| formula | symmetry | functional | effective mass of electrons [m_0] |
|---|---|---|---|
| C₁₁H₁₇N₃O₄W | P-1 | ML-r2SCAN+rVV10 | 8.8 |
| K₂Ba₂SrAl₄F₂₀ | P2₁/c | ML-DFT (r2SCAN) | 0.55 |
| MoO₂(TeO₃) | Cc | ML-DFT (r2SCAN) | 2.44 |
| KSn₂Br₅ | I4/mcm | ML-r2SCAN+rVV10 | 0.48 |